Values estimated by a neural network for possibly hypothetical materials (not first-principles results):

With ML-r²SCAN, we obtain for BaNa12Sn6Mo2O8 (P3m1) a minimum lattice thermal conductivity of 0.686 W/(m K).
With ML-r²SCAN+rVV10, we obtain for V3RhSe8 (C2/m, No. 12) an interband ε2 (1 eV) of 15.4.
With ML-r²SCAN, we obtain for Ta6Co6Al (R-3m, No. 166) an estimated band gap with spin-orbit coupling of 0.00 eV.
With ML-r²SCAN, we obtain for ZrVP (I4/mmm, No. 139) a density of 6.15 g/cm³.
Calculations on Pd3Cu2Al (Cmmm, No. 65) with ML-r²SCAN yield a daylight through a 10 nm film of 29.4 %.
Calculations on La40Ge16P3N9 (Cm, No. 8) with ML-r²SCAN yield a lowest plasma frequency of 1.09 eV.
Calculations on Cu5Si (Cmmm) with ML-r²SCAN yield a spin polarisation of current of 22 %.
Calculations on Mg4RhZn (I4/mcm, No. 140) with ML-r²SCAN yield a unscreened plasma energy of free electrons of 5.80 eV.
With ML-r²SCAN+U, we obtain for MgAlF5 (C2/m, No. 12) a density of 3.10 g/cm³.
Calculations on Ca10Ga9Si2Ir12 (C2/m, No. 12) with ML-r²SCAN yield an interband ε2 (0.75 eV) of 37.0.
With ML-r²SCAN+rVV10 shifted to the HSE06 gap, we obtain for RbTlTe5 (Cm, No. 8) an onset of direct absorption at 10 per μm of 1.41 eV.
Calculations on Sr2Ag6InZn (C2/m) with ML-r²SCAN yield a least unscreened plasma energy over polarisations of 3.47 eV.